Predictions of a model fitted to DFT.

PdZn2 [I4/mcm], Zn migration by the vacancy mechanism, path: the easiest / ML-r2SCAN on a learned potential's paths / E<sub>m</sub>: 0.41 eV
FeW7 [Im-3m], W migration by the vacancy mechanism, path: the easiest / ML-r2SCAN on a learned potential's paths / E<sub>m</sub>: 2.13 eV